Estimates, from a fitted model

# ML-estimated Debye temperature [K]; ML-estimated modulus of rigidity [GPa]; ML-estimated thermal conductivity κ [W/mK]
BaNi<sub>3</sub>Pt (#107) is 246 42.4 16.2
AsCe3Co6Mn2P6 is 429 85 3.99
Au<sub>0.08</sub>Pd<sub>0.92</sub>Te<sub>2</sub> is 207 25.8 16.3
SrSnCu is 242 27.3 20.5
Al<sub>2</sub>MgMnO<sub>5</sub> is 701 87 6.1
Sr<sub>2</sub>CuTe<sub>0.56</sub>W<sub>0.44</sub>O<sub>6</sub> (#87) is 395 57 2.27
ScCu<sub>4</sub>Sn (#216) is 349 56 29.0
Rb6In3Sb5 is 139 8.2 0.92